README: all listed values are machine-learned estimates of what the stated method would give and should not be cited as calculations or measurements. Some random noise has been added.

The ML-predicted r2SCAN+rVV10 number for the relaxed film-substrate work of separation of the tantalum(110)/titanium nitride (001) interface with H at a coverage of 0.83 ML (remark: this method has passed no lab check, and failed one on pairs that react) is 1.2 J m-2.
In this work, the pairing energy for neutral defects (> 0 is attractive) for Ru_i–Pt_Si in ZrSiO4 (zirconium orthosilicate) (I4_1/amd) at the ML-predicted hybrid DFT (HSE06) level is 5.17 eV.
The ML-predicted DFT (r2SCAN) interface segregation energy (referenced to the dopant inside the semiconductor, negative if the best interface site attracts it) for an extra Al atom between lattice sites where iridium meets silicon(100) (remark: an idealized interface) is -3.50 eV.
Evaluating the association energy for neutral pair from neutral constituents (energy released on pairing) for a defect pair of H replacing Si and Ni replacing Ge in zinc-blende Si0.5Ge0.5 (#216, an ordered alloy) with ML-predicted hybrid DFT (HSE06) gives about 1.2 eV.
Within ML-predicted DFT (r2SCAN), the relaxed work of separation for a film of copper(001) on cobalt monosilicide (110) with 7.4 atoms of H per square nanometre at the interface (remark: not checked against measurements) comes to 2.02 J m-2.
ML-predicted r2SCAN+rVV10 relaxed separation energy per unit area for a film of barium(110) on vanadium carbide (110) with Cl at 4.6 atoms per nm² at the interface (remark: this method has passed no lab check, and failed one on pairs that react): 2.55 J m-2.
For the Al interstitial next to the Sc interstitial in cubic BAs, the binding energy (positive if they attract) (between neutral defects) expected from ML-predicted hybrid DFT (HSE06) is 0.8 eV.
The binding energy for neutral pair from neutral constituents (energy released on pairing) that ML-predicted hybrid DFT (HSE06) assigns to Sc on Ge's site next to interstitial C in zinc-blende SiGe (F-43m, an ordered alloy) is 2.49 eV.
Based on ML-predicted hybrid DFT (HSE06), the association energy (isolated defects minus complex) for neutral defects for a defect pair of a C atom occupying a Ge lattice site and interstitial Hf in zinc-blende SiGe (modeled as an ordered alloy) is estimated at 0.60 eV.
In ML-predicted DFT (r2SCAN), the segregation energy associated with an interstitial Na atom at the junction of HfGa$_{2}$ and germanium(100) (remark: an idealized interface) is about -1.01 eV.
For interstitial Hf next to interstitial S in ZrSiO4 (I41/amd), we find the ML-predicted hybrid DFT (HSE06) binding energy (positive if they attract) (between neutral defects) to be about 6.3 eV.
The ML-predicted hybrid DFT (HSE06) value of the binding energy of the complex (neutral pair from neutral constituents, energy cost of separating the pair) for H on Ge's site next to interstitial S in diamond-cubic Ge (Fd-3m) is 2.56 eV.
The ML-predicted hybrid DFT (HSE06) functional places the binding energy (positive if they attract) (between neutral defects) for interstitial Cl next to interstitial Fe in diamond-cubic Ge (Fd-3m) at 1.0 eV.
When a single Zn3V defect in Ge is treated with ML-predicted hybrid DFT (HSE06), the vacancy-dopant cluster binding energy (amount by which the neutral cluster lies below all its isolated neutral parts) is 3.3 eV.
We consider gold(111) in contact with lanthanum oxide (0001) across an interface containing F impurities at 4.3e14 cm⁻² (remark: this method failed a lab check: a work of adhesion's change between two substrates), for which the ML-predicted r2SCAN+rVV10 relaxed interfacial work of separation is 1.1 J m-2.
Within ML-predicted DFT (r2SCAN), the work of separation for aluminum(111) bonded to magnesium fluoride (110) with 8.8e14 atoms/cm² of N in between (remark: not checked against measurements) comes to about 0.7 J m-2.
Result for titanium nitride (001) on platinum silicide (011) with O impurities at 4.3e14 cm⁻² where the two meet (remark: this method has passed no lab check, and failed one on pairs that react), ML-predicted r2SCAN+rVV10 level, relaxed work of separation (cost per unit area of detaching the film, with the impurity on the more favourable face): about 2.05 J m-2.
Result for the Be$_\text{Zr}$-Vac$_\text{Si}$ complex in ZrSiO$_4$ (#141), ML-predicted hybrid DFT (HSE06) level, binding energy (positive if they attract) (between neutral defects): about 3.5 eV.
